These calculated values have been blurred a little, so none is exact

Calculations on substitutional Li on the Zn site immediately neighbouring a vacancy on the In sublattice in InGaZnO4 [P2/m] (an ordered alloy) with approximate HSE06 (remark: the host may rearrange around Li_Zn–v_In(-1); Li_Zn–v_In can rearrange into a lower defect; the host may rearrange around v_In(0)) yield a binding energy (positive if they attract) (Li_Zn(-1) + v_In(0) → Li_Zn–v_In(-1)) of 0.24 eV.

With approximate HSE06, we obtain for a complex of one As atom in place of a host Ga atom and B at a site normally held by Ga at nearest-neighbour separation in zinc-blende GaAs [F-43m] a binding energy (attraction positive) for As_Ga(+1) + B_Ga(0) → As_Ga–B_Ga(+1) of 0.28 eV.

With approximate HSE06, we obtain for the Ge_Ga substitutional defect in the first coordination shell of N on the O sublattice in monoclinic Ga2O3 a fixed-charge binding energy (q = 0) of 0.64 eV.

With approximate HSE06, we obtain for the As_Ge-C_Ge pair in diamond-cubic Ge [Fd-3m] a binding energy (positive if they attract) (between neutral defects) of -0.14 eV.

Calculations on a single Mg atom replacing Al and substitutional Li on the Al site on neighbouring sites in wurtzite AlN with approximate HSE06 yield a fixed-charge binding energy (q = 0) of 0.64 eV.

With approximate HSE06, we obtain for La at a site normally held by Hf paired with a single Ga atom replacing Hf at nearest-neighbour distance in Hf0.5Zr0.5O2 in hafnia's polar orthorhombic form, with Hf and Zr in alternate (001) planes (remark: the host may rearrange around Ga_Hf–La_Hf(0)) a binding energy for Ga_Hf(0) + La_Hf(0) → Ga_Hf–La_Hf(0) of 1.52 eV.

Calculations on Ca on Zr's site next to interstitial H in monoclinic ZrO2 with approximate HSE06 (remark: the host may rearrange around Ca_Zr–H_i(+1); the host may rearrange around Ca_Zr(0)) yield a fixed-charge binding energy for Ca_Zr(0) + H_i(+1) → Ca_Zr–H_i(+1) of 0.58 eV.

Calculations on F on O's site next to Sb on Sn's site in rutile SnO2 [P42/mnm] with approximate HSE06 yield a binding energy (Fermi level at mid-gap) of -0.53 eV.

With approximate HSE06, we obtain for Hf at a site normally held by Ge and Al substituting for Ge side by side in quartz-type GeO2 a complex binding energy with E_F at mid-gap of -0.31 eV.

Calculations on a single P atom replacing Si and the O-on-C substitution side by side in 3C-SiC with approximate HSE06 yield a binding energy (positive if they attract) (O_C(+2) + P_Si(+1) → O_C–P_Si(+3)) of -1.71 eV.

With approximate HSE06, we obtain for substitutional Al on the Zn site and one Cu atom in place of a host Zn atom side by side in wurtzite ZnO a binding energy of the neutral pair of 0.39 eV.

With approximate HSE06, we obtain for a nearest-neighbor pair of substitutional Al on the C sublattice and an Al_C substitution in C [Fd-3m] a stabilization energy of the pair in Al_C(-1) + Al_C(0) → Al_C–Al_C(-1) of -0.22 eV.

Calculations on a complex of one N atom in an interstitial position and one S atom in place of a host N atom at nearest-neighbour separation in wurtzite GaN with approximate HSE06 (remark: S_N–N_i(+4) has rearranged away from the named sites; S_N–N_i(+4) may not be converged) yield a binding energy (positive if they attract) (S_N(+1) + N_i(+3) → S_N–N_i(+4)) of -2.27 eV.

With approximate HSE06, we obtain for substitutional Y on the Al sublattice paired with Zn substituting for Al in α-Al2O3 a binding energy for E_F pinned at mid-gap of 0.14 eV.

Calculations on substitutional S on the Si sublattice beside S at a Si site in c-Si with approximate HSE06 yield a binding energy (positive if they attract) (S_Si(+1) + S_Si(+1) → S_Si–S_Si(+2)) of 2.77 eV.

With approximate HSE06, we obtain for B on Si's site next to N on O's site in quartz (SiO2) [P3221] a Fermi-level-dependent binding energy at mid-gap of 0.31 eV.

With approximate HSE06, we obtain for C on Si's site next to a vacancy of Si in beta-Si3N4 (remark: C_Si–v_Si(+1) can rearrange into a lower defect; the host may rearrange around C_Si–v_Si(+1); C_Si–v_Si can rearrange into a lower defect; v_Si can rearrange into a lower defect) an energy gain upon C_Si(+1) + v_Si(0) → C_Si–v_Si(+1) of 2.43 eV.

With approximate HSE06, we obtain for Sc on Hf's site next to Sn on Hf's site in monoclinic HfO2 [P21/c] a binding energy for Sc_Hf(0) + Sn_Hf(0) → Sc_Hf–Sn_Hf(0) of -0.1 eV.

Calculations on the nearest-neighbour pair of a single F atom replacing O and substitutional N on the O site in HfSiO4 [I41/amd] with approximate HSE06 yield a complex binding energy, F_O(+1) + N_O(+1) → F_O–N_O(+2) of 0.17 eV.

Calculations on substitutional Ge on the Y sublattice paired with Ge on the Y site in bixbyite Y2O3 with approximate HSE06 (remark: some electrons of Ge_Y–Ge_Y(-4) may be the host's own; the host may rearrange around Ge_Y–Ge_Y(-4); some electrons of Ge_Y(-2) may be the host's own) yield a binding energy (positive if they attract) (Ge_Y(-2) + Ge_Y(-2) → Ge_Y–Ge_Y(-4)) of -0.22 eV.

With approximate HSE06, we obtain for a single C atom replacing O directly beside the Mo-on-In substitution in bixbyite In2O3 (remark: C_O–Mo_In(+6) has rearranged away from the named sites; C_O–Mo_In(+6) may not be converged; the host may rearrange around C_O–Mo_In(+6); the host may rearrange around C_O(+4); a level of C_O–Mo_In may be missing) a pair binding energy (C_O(+4) + Mo_In(+2) → C_O–Mo_In(+6)) of -2.42 eV.

With approximate HSE06, we obtain for Te substituting for Sb next to a missing Sb atom in zinc-blende GaSb [F-43m] (remark: Te_Sb–v_Sb(0) can rearrange into a lower defect; the host may rearrange around Te_Sb–v_Sb(0); Te_Sb–v_Sb can rearrange into a lower defect; v_Sb(-1) can rearrange into a lower defect; v_Sb can rearrange into a lower defect) a fixed-charge binding energy for Te_Sb(+1) + v_Sb(-1) → Te_Sb–v_Sb(0) of 0.94 eV.

Calculations on a complex of a F_O substitution and sodium substituting for magnesium in rock-salt MgO with approximate HSE06 yield a pair binding energy for a Fermi level at the conduction band's bottom of 0.87 eV.

With approximate HSE06, we obtain for F substituting for O adjacent to H at an interstitial site in α-SnO [P4/nmm] a binding energy for all-neutral constituents of 0.89 eV.

Calculations on the B_Si substitutional defect as a nearest neighbour of an interstitial O atom in zinc-blende SiGe [F-43m] (an ordered alloy) with approximate HSE06 (remark: B_Si(-1) can rearrange into a lower defect) yield a complex binding energy with E_F at the conduction band's bottom of 0.04 eV.

With approximate HSE06, we obtain for one Nb atom in place of a host Ti atom in the first coordination shell of Ga occupying one Ti site in rutile TiO2 (remark: sensitive to the host's soft mode) a binding energy (positive if they attract) (Ga_Ti(-1) + Nb_Ti(+1) → Ga_Ti–Nb_Ti(0)) of -0.04 eV.